Surrogate-model predictions

Within estimated r²SCAN+rVV10, tetragonal FePd(101) on a monoclinic Pt3Si(10-1) substrate is found to have a W_sep of 3.26 J/m².

Pnma Cs2S(101) on P-3m1 Nd2O2Se(0001) was studied in estimated r²SCAN+rVV10, where its W_sep equals 0.36 J/m².

Within estimated r²SCAN+rVV10, orthorhombic LaRh(010) on an orthorhombic Bi2O2S(011) substrate (remark: this method failed a lab check: work of separation) is found to have a W_sep of 1.51 J/m².

orthorhombic Pd3Te2(010) on a monoclinic Sr2Ru3O10(10-1) substrate was studied in estimated r²SCAN+rVV10, where its W_sep equals 1.16 J/m².